Estimated by a model fitted to DFT

compound, case, method, remark, result
4H-carborundum, oxygen–scandium defect pair (OC–ScSi), ML-predicted HSE06 hybrid DFT, shallow levels aren't counted, transition level below conduction band (+1/0) 0.62 eV
monoclinic hafnium dioxide, "B_i migration, charge state -1", surrogate r2SCAN meta-GGA, -, migration barrier 1.74 eV
gallium(III) nitride, magnesium–molybdenum defect pair (MgGa–MoGa), estimated HSE06 hybrid DFT, -, binding energy (positive if they attract) (Mg_Ga(-1) + Mo_Ga(+3) → Mg_Ga–Mo_Ga(+2)) 1.33 eV
corundum (aluminium oxide), tin–tungsten defect pair (SnAl–WAl), ML-HSE06 hybrid DFT, -, binding energy (positive if they attract) (Sn_Al(-1) + W_Al(0) → Sn_Al–W_Al(-1)) 0.79 eV